# Output of a DFT surrogate for materials that may not exist (not first-principles results)

We ran ML-r2SCAN meta-GGA on Sm₂RhCu (space group P2₁/m, No. 11) (remark: 4f levels left out) and found that its estimated band gap is 0.00 eV. When the TlAgCd₂Te₄(110) surface (space group Pmn2₁, No. 31) is calculated with an ML model of the study of adsorption in HSE06+D4 (starting from r2SCAN+rVV10's structures), the adsorption energy of CO by HSE06+D4 is -0.24 eV.